amorphous Te-S-Ge (24 at.% S and 7 at.% Ge, balance Te) | ML-r²SCAN+rVV10 (remark: a learned potential made the glass) | mean coordination number: 2.3
amorphous Te-Zr-Ga-Ge (26 at.% Zr, 17 at.% Ga and 12 at.% Ge, balance Te) | ML-r²SCAN+rVV10 (remark: a learned potential made the glass) | mean coordination number: 5.2
amorphous Ni-Si-Zr (24 at.% Si and 23 at.% Zr, balance Ni) | ML-DFT-r2SCAN (remark: a learned potential made the glass) | mean coordination number: 11.8
amorphous Ni-Co-Hf-W (30 at.% Co, 14 at.% Hf and 14 at.% W, balance Ni) | ML-DFT-r2SCAN (remark: a learned potential made the glass) | mean coordination number: 12.2
amorphous GeSbS$_2$ | ML-r²SCAN+rVV10 (remark: a learned potential made the glass) | mean coordination number: 2.7
amorphous Te-Sb-Ge (29 at.% Sb and 25 at.% Ge, balance Te) | ML-r²SCAN+rVV10 (remark: a learned potential made the glass) | mean coordination number: 2.9
amorphous Fe58B28Ta14 | ML-DFT-r2SCAN (remark: a learned potential made the glass) | mean coordination number: 11.9
amorphous Mo48B52 | ML-DFT-r2SCAN (remark: a learned potential made the glass) | mean coordination number: 10.8
amorphous Se-Te-Si (24 at.% Te and 18 at.% Si, balance Se) | ML-r²SCAN+rVV10 (remark: a learned potential made the glass) | mean coordination number: 2.4
amorphous Ge17Se29Te30S24 | ML-r²SCAN+rVV10 (remark: a learned potential made the glass) | mean coordination number: 2.4
amorphous W$_7$N$_3$ | ML-DFT-r2SCAN (remark: a learned potential made the glass) | mean coordination number: 9.9
amorphous Sb15Hf42Se43 | ML-r²SCAN+rVV10 (remark: a learned potential made the glass) | mean coordination number: 6.6
amorphous SiC$_{0.351}$ (2.207 g/cc) | ML-r²SCAN+rVV10 (remark: a learned potential made the glass; the potential biases the coordination) | mean coordination number: 3.8
amorphous Se-Si-Ge-Ga (20 at.% Si, 17 at.% Ge and 13 at.% Ga, balance Se) | ML-r²SCAN+rVV10 (remark: a learned potential made the glass) | mean coordination number: 3.1
amorphous S-Te-Ge (28 at.% Te and 7 at.% Ge, balance S) | ML-r²SCAN+rVV10 (remark: a learned potential made the glass) | mean coordination number: 2.2
amorphous Co-B-Ta (22 at.% B and 5 at.% Ta, balance Co) | ML-DFT-r2SCAN (remark: a learned potential made the glass) | mean coordination number: 12.1